Compound  Theory  Remark  Barrier height Φ$_{Bn}$ [eV]
TiSi/F-terminated diamond(001) Schottky contact  ML-r²SCAN with HSE06 band edges  this method failed a lab check  0.78